CHoSn in Pnma, orthorhombic; ML-r²SCAN; formation energy per atom including spin-orbit coupling -0.5 eV atom⁻¹
As2PdTi6 in P-62m, hexagonal; ML-r²SCAN; transverse speed of sound 3.5 km/s
NiSe in P63/mmc, hexagonal; ML-r²SCAN; unscreened Drude plasma frequency ħω_p 3.6 eV
CeCl2I4K2 in C2/m, monoclinic; ML-r2SCAN+SOC; SOC-corrected r2SCAN band gap 0.7 eV
Cs6Se7Sn2 in C2/c, monoclinic; ML-r²SCAN; r2SCAN Eg w/o SOC 2.2 eV
GaMg18Ni8Sb8Se12Zn in Pm, monoclinic; ML-r2SCAN+rVV10; calculated density 5.0 g/cm^3
La4Rh3Ga in Pmm2; ML-r²SCAN; imaginary part of the dielectric function at 633 nm 23
C3Mo2Sm2 in P21/c, monoclinic; ML-r²SCAN; calculated density 8.2 g/cm^3
Cd4BeTe5 in I-4; ML-r2SCAN+rVV10 and r2SCAN; magnitude of the hydrostatic piezoelectric coefficient dh 0.0 pC/N
ThS3 in P21/m; ML-r2SCAN+rVV10; θD (from mean phonon frequency) 395 K
K2Se10Tl3Y5 in Cmm2, orthorhombic, (010) facet; ML-r²SCAN; estimated surface bandgap Eg 1.5 eV
CdO12Rb2Sb4Ti2 in C2/c, monoclinic; ML-r²SCAN; specific heat capacity at constant volume cV (T = 298 K) 0.40 J/(g K)